ML estimates for materials that may not exist

When B2P2O7F2 in P2_13 is calculated with ML-DFT (r2SCAN), the conduction-band effective mass is 0.6 m₀.
We ran ML-r²SCAN+rVV10 with HSE06 band edges on cesium on the aluminum site in CsTlAl2Cl8 in R-3 (at the allowed chemical potentials that minimize its formation energy) (remark: further charges may be stable) and found that its energy of defect formation with the Fermi level at the gap centre is 2.3 eV.
When Cs9Na5Np9S27 in P1 is calculated with ML-G0W0 with spin-orbit coupling, the predicted E_gap is 1.4 eV.
We ran ML-DFT (r2SCAN) on a neutral aluminum-site vacancy in Al5O6(BO3) in Cmc2_1 (μ_Al at the Al-rich limit) and found that its energy of formation is 13.3 eV.
We ran ML-r²SCAN+rVV10 on Si:H glass (27 at.% H, 1.885 g/cm3) (remark: a learned potential made the glass) and found that its Young's modulus is 64 GPa.
We ran ML-DFT (r2SCAN) on Zn3BaO4 in Pmn2_1 and found that its average linear thermal expansion coefficient at 300 K is 7 10⁻⁶/K.
When amorphous Ni31Nb29Zn22Ta18 oxide is calculated with ML-r²SCAN with HSE06's shift (remark: a learned potential made the glass; this method failed a lab check), the predicted Tauc gap energy E_T is 4.2 eV.
We ran ML-hybrid DFT (HSE06) on CaBi2Se2S2 in Fddd and found that its predicted E_gap is 1.4 eV.
When BaLaPd2 in P-6m2 is calculated with ML-DFT (r2SCAN), the bulk modulus is 45 GPa.
When Ni3CrSe4 in P-43m is calculated with ML-DFT (r2SCAN), the shear modulus G is 21 GPa.
When the crystalline OsZr/Al2O3 interface is calculated with ML-DFT (r2SCAN) (remark: a learned potential made the glass), the unrelaxed W_sep is 3.7 J m-2.
When perovskite SrBiO3(011) deposited on cubic NbRuSb(110) is calculated with ML-r²SCAN+rVV10 (remark: this method failed a lab check), the W_sep is 2.8 J m-2.